Estimated by a model fitted to DFT

When ZrGeO4(001) [I41/a] on Y2Ti2O7(110) [Fd-3m] is calculated with ML-estimated r2SCAN+rVV10, the work of separation W_sep is 0.88 J/m2.
We ran ML-estimated r2SCAN+rVV10 on a film of CuZn(110) on MoN-terminated δ-MoN-type MoN(11−20) (remark: this method has passed no lab check, and failed one on pairs that react) and found that its work of separation W_sep is 2.63 J/m2.
When P-6m2 WC(11-20) on P63/mmc AuSn(0001) is calculated with ML-estimated r2SCAN+rVV10, the work of separation W_sep is 2.79 J/m2.
We ran ML-estimated r2SCAN+rVV10 on Au(111) [Fm-3m] on Cu2ZnGeS4(110) [I-42m] (remark: this method failed a lab check: work of separation) and found that its work of separation W_sep is 0.82 J/m2.
When NbIr3(111) [Pm-3m] on LaRu2(111) [Fd-3m] is calculated with ML-estimated r2SCAN+rVV10, the work of separation W_sep is 3.75 J/m2.
We ran ML-estimated r2SCAN+rVV10 on Al(100) [Fm-3m] on ZnSb(100) [Pbca] (remark: this method failed a lab check: work of separation) and found that its work of separation W_sep is 0.93 J/m2.
We ran ML-estimated r2SCAN+rVV10 on P-3m1 MgO2H2(0001) on Pnma GeS(100) and found that its work of separation W_sep is 0.29 J/m2.
We ran ML-estimated r2SCAN+rVV10 on Fd-3m LaNi2(100) on I-43d Y2C3(100) and found that its work of separation W_sep is 2.33 J/m2.